Estimated by a model fitted to DFT

bixbyite In2O3, 1NN complex of one Fe atom in an interstitial position with a single Lu atom replacing In by ML-predicted HSE06 (remark: shallow levels aren't counted) => location of ε(+2/+1) above the valence band edge 1.88 eV
zinc-blende ZnTe, single H interstitial and Cu on the Zn sublattice on neighbouring sites by ML-predicted HSE06 => binding energy (attraction positive) for Cu_Zn(-1) + H_i(-1) → Cu_Zn–H_i(-2) -0.3 eV
fcc Ag, vacancy-mediated Bi_Ag (V_Ag partner) by estimated r2SCAN => rate-limiting migration barrier 0.72 eV
monoclinic ZrO2, C_O-O_i complex by ML-estimated HSE06 => stabilization energy of the pair in C_O(0) + O_i(-2) → C_O–O_i(-2) 1.39 eV
zinc-blende InP (space group F-43m), nearest-neighbour pair of a vacancy on the P sublattice and the Cu_i defect by surrogate HSE06 (remark: shallow levels aren't counted) => +2/0 thermodynamic level (from VBM) 0.8 eV
HfZrO4 (space group Pc), K_Hf-Lu_Hf pair, an ordered alloy by ML-estimated HSE06 => charge-neutral pair binding energy 0.73 eV
Si, Pt interstitial carrying total charge +2, diamond-cubic by estimated HSE06 => diffusion barrier 0.85 eV
wurtzite AlN, nearest-neighbour pair of Ta at a site normally held by Al and a single Cl atom replacing N by ML-HSE06 => binding energy (attraction positive) for Cl_N(+1) + Ta_Al(0) → Cl_N–Ta_Al(+1) 1.38 eV
HfO2 (space group Pca21), Lu_Hf-V_O complex by ML-predicted HSE06 => charge-conserving binding energy for Lu_Hf(-1) + v_O(-2) → Lu_Hf–v_O(-3) -0.13 eV
Cu2O (space group Pn-3m), interstitial Hf diffusion, cuprite, charge +4 by ML-r2SCAN => activation energy for migration 1.28 eV
LiTaO3, Ga_i in charge state +1, rhombohedral by ML-estimated r2SCAN => rate-limiting migration barrier 1.05 eV
alpha-Ge, N on Ge's site next to interstitial Na by ML-HSE06 => binding energy of the complex formed via N_Ge(-1) + Na_i(+1) → N_Ge–Na_i(0) 0.91 eV
wurtzite GaN (space group P63mc), Zn on Ga's site next to interstitial vanadium (V, which isn't a vacancy) by surrogate HSE => complex binding energy (Zn_Ga⁻¹ + vanadium_i⁺¹ → (Zn_Ga-vanadium_i)⁰, energy released on pairing) 0.98 eV
zinc-blende GaAs, substitutional Br on the As site in the first coordination shell of the B_Ga substitutional defect by ML-predicted HSE06 => binding energy (positive if they attract) (B_Ga(0) + Br_As(0) → B_Ga–Br_As(0)) 0.25 eV
4H-SiC, complex of one N atom in an interstitial position and one Cu atom in an interstitial position at nearest-neighbour separation by estimated HSE06 => binding energy for all-neutral constituents 2.46 eV
CaF2 (space group Fm-3m), nearest-neighbour configuration of the Se-on-F substitution and an interstitial N atom by ML-HSE06 => binding energy in the neutral charge state 1.7 eV
rutile TiO2 (space group P42/mnm), As_Ti-Mn_i pair by ML-predicted HSE06 (remark: shallow levels aren't counted) => +4/+3 transition level relative to the CBM (downward) 1.79 eV
hexagonal La2O3, Fe replacing a La atom beside a F atom occupying an O site by estimated HSE06 => fixed-charge binding energy for F_O(+1) + Fe_La(0) → F_O–Fe_La(+1) 0.18 eV
corundum (Al2O3), C_Al-In_Al pair by ML-predicted HSE06 (remark: shallow levels aren't counted) => transition level above valence band (-3/-4) 6.51 eV
bulk hexagonal BN, nearest-neighbor pair of a vacant B site and Zn in place of one B atom by surrogate HSE06 (remark: shallow levels aren't counted) => transition level below conduction band (0/-1) 3.31 eV
GaP, interstitial Ta atom with charge +4, zinc-blende by surrogate HSE06 => migration barrier 2.11 eV
SnO, Pd interstitial carrying total charge +1, tetragonal by estimated HSE06 => migration barrier 0.59 eV
cassiterite (SnO2), interstitial H next to interstitial Mn by ML-HSE06 (remark: shallow levels aren't counted) => +2/+1 transition level relative to the CBM (downward) 0.53 eV
C (space group Fd-3m), Bi(C) diffusing via V(C) with charge -2, diamond-cubic by ML-r2SCAN => migration barrier 9.5 eV
zircon, ZrSiO4, Be on Zr's site next to N on O's site by estimated HSE06 => binding energy (positive if they attract) (Be_Zr(-1) + N_O(+4) → Be_Zr–N_O(+3)) 4.87 eV
rutile GeO2, N interstitial paired with F substituting for O at nearest-neighbour distance by ML-predicted HSE06 => binding energy for E_F pinned at mid-gap 0.35 eV
cubic Y2O3, nearest-neighbour pair of the Y vacancy and interstitial Be by ML-predicted HSE06 (remark: shallow levels aren't counted) => +3/+2 transition level relative to the CBM (downward) 5.53 eV
Y3Al5O12 (space group Ia-3d), vacancy-mediated Cl diffusion, garnet, on O's site, paired with a vacancy of O, charge +1 by ML-estimated r2SCAN => migration barrier 3.61 eV
NiSi2, Ti_Si–V_Si complex, fluorite-type by ML-predicted r2SCAN => migration barrier 1.76 eV
SiO2 (space group P3221), P migration by the vacancy mechanism, α-quartz, on O's site, paired with a vacancy of O, charge +1 by surrogate HSE06 => activation energy for migration 4.07 eV
zinc-blende SiGe (space group F-43m), substitutional As on the Ge sublattice paired with an Au atom occupying a Ge site, an ordered alloy by ML-estimated HSE06 => binding energy in the neutral charge state 1.17 eV
2H-WSe2, Li_W substitution paired with phosphorus replacing a selenium atom by surrogate HSE06 => neutral binding energy 1.05 eV